Estimates, from a fitted model

ML-estimated a-axis lattice constant [nm]:
S0.1Mo0.9 [Im-3m], 0.862
Gd3Sc2Fe3O12 [Ia-3d], 1.119
Na2AlGaS4 [I-4], 0.708
tetragonal Y0.71Yb0.29PO4 [I4_1/amd], 0.734
hexagonal TiHSnC [P6_3/mmc], 0.3152
hexagonal Lu2SbN [P6_3/mmc], 0.3850
rhombohedral Ni0.94Pd0.06S [R3m], 0.784
tetragonal SmGa2C2 [P4/mbm], 0.3919
cubic Nb2MnSn [Pm-3n], 0.5826
tetragonal As4K4O34SiTa8 [P-4m2], 0.667
trigonal CrTiIrO6 [P312], 0.4427
rhombohedral Ag2Ca3Co7 [R-3m], 0.5845
Li2Pd3Si [P4332], 0.704
hexagonal Ni2O6W6 [P6_3/m], 0.870
tetragonal Mn5Si0.09P0.91Al2 [I4/mcm], 0.691
tetragonal LaPdN3 [I4mm], 0.5887